1. CaGe on GaN(000-1): ML-r2SCAN with HSE06 band edges (remark: this method failed a lab check) φBn 1.24 eV
2. Nb3Ge on GaAs(001): ML-r2SCAN with HSE06 band edges (remark: this method failed a lab check) φBn 0.63 eV
3. ZrIr2 on AlP(001): ML-r2SCAN with HSE06 band edges (remark: this method failed a lab check) φBn 0.53 eV
4. HfOs/diamond(001) Schottky contact: ML-r2SCAN with HSE06 band edges (remark: this method failed a lab check) φBn 4.32 eV
5. VPt2 on AlAs(110): ML-r2SCAN with HSE06 band edges (remark: this method failed a lab check) φBn 0.91 eV
6. WSi2/AlGaAs2(110) Schottky contact: ML-r2SCAN with HSE06 band edges (remark: this method failed a lab check) φBn 0.85 eV
7. Ti3Ir on α-Ga2O3(0001): ML-r2SCAN with HSE06 band edges (remark: this method failed a lab check) φBn -0.02 eV
8. ZrVSi/SiGe(110) Schottky contact: ML-r2SCAN with HSE06 band edges (remark: this method failed a lab check) φBn 0.56 eV
9. Pt2Si/4H-SiC(000-1) Schottky contact: ML-r2SCAN with HSE06 band edges (remark: this method failed a lab check) φBn 1.18 eV
10. Be5Au/β-Ga2O3(010) Schottky contact: ML-r2SCAN with HSE06 band edges (remark: this method failed a lab check) φBn -0.08 eV
11. LaPt5/α-Ga2O3(0001) Schottky contact: ML-r2SCAN with HSE06 band edges (remark: this method failed a lab check) φBn 1.25 eV
12. TiCu2Al/GaSb(001) Schottky contact: ML-r2SCAN with HSE06 band edges (remark: this method failed a lab check) φBn 0.25 eV
13. WRh3/Ge(111) Schottky contact: ML-r2SCAN with HSE06 band edges (remark: this method failed a lab check) φBn 0.67 eV
14. VSi2/β-Ga2O3(100) Schottky contact: ML-r2SCAN with HSE06 band edges (remark: this method failed a lab check) φBn 0.30 eV
15. Ru2B3/In2AsP(001) Schottky contact: ML-r2SCAN with HSE06 band edges (remark: this method failed a lab check) φBn -0.06 eV
16. YPd3/ZnO(0001) Schottky contact: ML-r2SCAN with HSE06 band edges (remark: this method failed a lab check) φBn -0.46 eV
17. YGe/diamond(001) Schottky contact: ML-r2SCAN with HSE06 band edges (remark: this method failed a lab check) φBn 4.36 eV
18. MoIr/BP(001) Schottky contact: ML-r2SCAN with HSE06 band edges (remark: this method failed a lab check) φBn 1.24 eV
19. PtSi/AlP(110) Schottky contact: ML-r2SCAN with HSE06 band edges (remark: this method failed a lab check) φBn 0.91 eV
20. Ti3Rh5/AlAs(001) Schottky contact: ML-r2SCAN with HSE06 band edges (remark: this method failed a lab check) φBn 0.89 eV
21. Ag3Sn/Si(001) Schottky contact: ML-r2SCAN with HSE06 band edges (remark: this method failed a lab check) φBn 0.59 eV
22. Ta2Co/Si(111) Schottky contact: ML-r2SCAN with HSE06 band edges (remark: this method failed a lab check) φBn 0.52 eV
23. ScZn/InAlP2(001) Schottky contact: ML-r2SCAN with HSE06 band edges (remark: this method failed a lab check) φBn 0.84 eV
24. MoSi2/F-terminated diamond(110) Schottky contact: ML-r2SCAN with HSE06 band edges (remark: this method failed a lab check) φBn 1.30 eV